Estimates for ideal, clean interfaces

the rhombohedral Ti5Al2C3(0001)/hexagonal CdS(0001)B interface was studied in ML-r2SCAN+rVV10 (remark: this method failed a lab check: work of separation), where its work of separation (WoS) equals 3.63 J/m^2.
the cubic TbHg(111)/trigonal La2O3(0001) interface was studied in ML-r2SCAN+rVV10 (remark: this method failed a lab check: work of separation), where its work of separation (WoS) equals 1.34 J/m^2.
Within ML-r2SCAN+rVV10, the tetragonal HfH2(101)/tetragonal RbAgO(110) interface (remark: this method failed a lab check: work of separation) is found to have a work of separation (WoS) of 1.39 J/m^2.
the orthorhombic HfSi2(010)/cubic SrF2(111) interface was studied in ML-r2SCAN+rVV10 (remark: this method failed a lab check: work of separation), where its work of separation (WoS) equals 0.84 J/m^2.